Surrogate-model predictions for possibly hypothetical materials.

With ML-DFT-r2SCAN, we obtain for Y2CuAu3Si4 in P-4m2 an optical dielectric constant (imaginary part, 633 nm) of 20.6.

With ML-DFT-r2SCAN, we obtain for tetragonal Pt15Pd5In8Mg4LaBa3 in P4/mmm an optical dielectric constant (imaginary part, 633 nm) of 17.6.

Calculations on TiCrZnAl in Pmmm with ML-DFT-r2SCAN yield an optical dielectric constant (imaginary part, 633 nm) of 20.5.

With ML-DFT-r2SCAN, we obtain for hexagonal Ga2Ni3Sc in P6/mmm an optical dielectric constant (imaginary part, 633 nm) of 14.6.

With ML-DFT-r2SCAN, we obtain for rhombohedral Sr4CuSn6P2Pd2 in R3m an optical dielectric constant (imaginary part, 633 nm) of 14.5.

With ML-DFT-r2SCAN, we obtain for tetragonal Zn2Au3Nb in P4/mmm an optical dielectric constant (imaginary part, 633 nm) of 13.2.

With ML-r2SCAN+rVV10, we obtain for orthorhombic Sc4AsPS2 in Pmm2 an optical dielectric constant (imaginary part, 633 nm) of 3.7.

With ML-DFT-r2SCAN, we obtain for orthorhombic IrCo5 in Cmmm an optical dielectric constant (imaginary part, 633 nm) of 25.1.

Calculations on cubic ZrHfSiGe in P213 with ML-DFT-r2SCAN yield an optical dielectric constant (imaginary part, 633 nm) of 18.2.

Calculations on TiGa3Si2 in Cmc21 with ML-DFT-r2SCAN yield an optical dielectric constant (imaginary part, 633 nm) of 36.0.

With ML-DFT-r2SCAN, we obtain for orthorhombic Pt5Rh4Ni in Pmmm an optical dielectric constant (imaginary part, 633 nm) of 27.0.

With ML-DFT-r2SCAN, we obtain for hexagonal La3Zr5P in P63/mcm an optical dielectric constant (imaginary part, 633 nm) of 25.3.